Rough figures, taken from calculations and perturbed at random.

Evaluating the interstitial site energy in the bulk-like region of Si0.75Ge0.25, referenced to the main interfacial site for H as an interstitial at the interface of Si0.75Ge0.25 on Si(110) (1.19×10¹⁴ per cm²) (remark: the alloy is an ordered stand-in) with approximate DFT (r2SCAN) gives about 0.01 eV.
For germanium sitting on gallium or indium sites where the In0.5Ga0.5As layer meets the underlying InP(001) (sheet concentration of 1.43×10¹⁴ atoms/cm²), we find the approximate hybrid DFT (HSE06) ΔE (substituting for In in In0.5Ga0.5As atomic layer 2, relative to the main interface site) to be 0.05 eV.
For the energy of the substitutional solute deep inside the Ge region, relative to the primary interface site for Bi_Ge or Bi_Si at the Ge/Si(110) interface (sheet concentration of 1.59×10¹⁴ atoms/cm²), the approximate hybrid DFT (HSE06) value is about -0.09 eV.
We report the approximate hybrid DFT (HSE06) energy on the Ga site in the fourth atomic layer of GaSb relative to the main interface site for Sc_Ga at the InAs/GaSb(001) interface (sheet concentration of 1.33×10¹⁴ atoms/cm²) as about 0.06 eV.
For the energy on the Ga site in the fourth atomic layer of In0.5Ga0.5As relative to the main interface site for Cd substituting for Al, Ga or In at the In0.5Al0.5As/In0.5Ga0.5As(001) interface (sheet concentration of 1.44×10¹⁴ atoms/cm²), the approximate DFT (r2SCAN) value is 0.0 eV.
We report the approximate hybrid DFT (HSE06) energy on the N site in the fourth atomic layer of GaN relative to the main interface site for Sb_N at the AlN/GaN(0001) interface (sheet concentration of 2.85×10¹⁴ atoms/cm²) as about 0.05 eV.
Question: For Be in place of Ge at the interface of GaAs on Ge(110) (1.46×10¹⁴ per cm²), what is the energy of the substitutional solute deep inside the Ge region, relative to the primary interface site in approximate DFT (r2SCAN)? Answer: about 0.1 eV.
The approximate DFT (r2SCAN) prediction for the ΔE (substituting for Si in Si0.75Ge0.25 atomic layer 2, relative to the main interface site) of In in place of Ge or Si at the interface of Si on Si0.75Ge0.25(001) (1.66×10¹⁴ per cm²) (remark: the alloy is an ordered stand-in) is 0.0 eV.
Using approximate hybrid DFT (HSE06), we find that the energy at the Ga site in bulk GaN relative to the main interface site for Cd in place of Ga or In at the interface of In0.25Ga0.75N on GaN(0001) (2.85×10¹⁴ per cm²) (remark: a nearly equal site gives another shift) is about 0.3 eV.
With the approximate DFT (r2SCAN) functional, the interstitial site energy in the bulk-like region of GaAs, referenced to the main interfacial site for H as an interstitial at the interface of Al0.25Ga0.75As on GaAs(001) (1.56×10¹⁴ per cm²) works out to 0.07 eV.
